Estimates from a network trained on simulations for materials that may not exist

When a N-on-S substitution (N_S) in KDyS2 in R-3m, No. 166 is calculated with ML-r2SCAN+rVV10 with HSE06 band edges (remark: further charges may be stable; 4f levels left out), the acceptor ionization energy (1-/0) is 0.83 eV. When glassy Sc0.56Si0.4Sr0.04OxNy (N/(N+O) = 0.4) is calculated with ML-r2SCAN meta-GGA (remark: a learned potential made the glass), the ΔE_form is -2.55 eV/atom. We ran ML-r2SCAN meta-GGA on Sc6Cu5 in Immm and found that its Drude plasma frequency is 3.34 eV. When BiSc0.5In0.5O3/Ba0.5Ca0.5TiO3 on LaScO3(001) is calculated with an ML model of a dielectric-dependent hybrid + spin-orbit coupling (remark: this method failed a lab check), the conduction band offset (second layer relative to the first layer) is -0.91 eV. When a (11-21)-oriented Cr2C surface in P-31m, No. 162 is calculated with ML-r2SCAN meta-GGA, the vacuum work function is 4.61 eV. When the Ge/InP heterojunction, pseudomorphic on GaAs(001) is calculated with ML-HSE06 + spin-orbit coupling (remark: this method failed a lab check), the conduction band offset (second layer relative to the first layer) is -0.08 eV. When MgZnSn2B4Sb8 in Pmn21 (carriers: holes) is calculated with ML-HSE06 with spin-orbit coupling where it matters, averaged at 300 K, the HSE06 mean hole effective mass mh* is 0.230 mₑ. When a (150)-oriented Sc2ZrO5 surface in Cmcm, No. 63 is calculated with ML-r2SCAN+rVV10, the surface energy γ is 1.28 J/m².